| compound | symmetry | method | predicted energy band gap [eV] |
|---|---|---|---|
| monoclinic Mg4Nb4O21Sn2Ta2 | C2 | ML-HSE | 3.03 |